ML-r2SCAN with HSE06 band edges predicts that a RhGa/AlP (001) stack (remark: this method failed a lab check) has an E_c − E_F at the interface of 0.81 eV.

ML-r2SCAN gives cubic Cs₃RhH₆ (space group Fm-3m, No. 225) a r2SCAN-BTE orientationally averaged lattice thermal conductivity at 300 K in the isotopically pure limit of 2.04 W/m-K.

ML-r2SCAN+D4 predicts that a tetragonal ordered TbSe₀.₅S₀.₅(101) slab (space group I4₁/amd, No. 141) has a WF of 2.66 eV.

ML-r2SCAN gives BeZnGaF7 (space group C222) (remark: without LO-TO splitting) an ω_max(Γ) of 843 cm^-1.